* AgTe2F11 (P-1): ML-DFT-r2SCAN effective mass of electrons along the crystallographic c axis 1.5 mₑ
* Ga2 S2 Se1 (No. 44): ML-DFT-r2SCAN effective mass of electrons along the crystallographic c axis 0.27 mₑ
* Be4 Mg1 S3 Se2 (No. 36): ML-r²SCAN+rVV10 effective mass of electrons along the crystallographic c axis 0.6 mₑ
* O4 Sn2 U1 (No. 55): ML-r²SCAN+rVV10 effective mass of electrons along the crystallographic c axis 0.8 mₑ
* Al1 H6 K1 Mg1 (No. 74): ML-DFT-r2SCAN effective mass of electrons along the crystallographic c axis 0.5 mₑ
* calcium nitride (No. 167): ML-r²SCAN+rVV10 effective mass of electrons along the crystallographic c axis 0.25 mₑ
* PbY2ThCl8 (P2/m): ML-r²SCAN+rVV10 effective mass of electrons along the crystallographic c axis 2.7 mₑ
* ScCuBe2Se4 (Cmcm): ML-DFT-r2SCAN effective mass of electrons along the crystallographic c axis 1.7 mₑ